compound  method  remark  valence band step from the second layer to the first layer [eV]
In₀.₅₆₂₅Al₀.₂₅Ga₀.₁₈₇₅As/InAlP (In content 25%) heterojunction on a (001) InP substrate  ML-HSE06+SOC  this method failed a lab check  0.43
SiGe (Ge content 53.125%)/Zn₀.₉₃₇₅Mg₀.₀₆₂₅S₀.₃₁₂₅Se₀.₆₈₇₅ heterojunction on a (110) Ge substrate  ML-HSE06+SOC  this method failed a lab check  1.43
In0.375Al0.625P/GaAs on GaP(001)  ML-HSE06+SOC  this method failed a lab check  -0.90
Hg0.0625Zn0.6875Cd0.25Se/Zn0.6875Mg0.3125S0.0625Se0.9375 on Hg0.4375Cd0.5625S(001)  ML-HSE06+SOC  this method failed a lab check  0.27